Estimated by a model fitted to DFT

ML-HSE06 predicts that In on Al's site next to Li on Al's site in alpha-Al2O3 (remark: shallow levels aren't counted) has a thermodynamic charge transition level (0/-1) from the valence band of 1.26 eV.